Calculated results with some random noise added

With approximate HSE06, we obtain for the In_Si-Cu_i complex in c-Si an association energy for In_Si(-1) + Cu_i(+1) → In_Si–Cu_i(0) of 0.7 eV.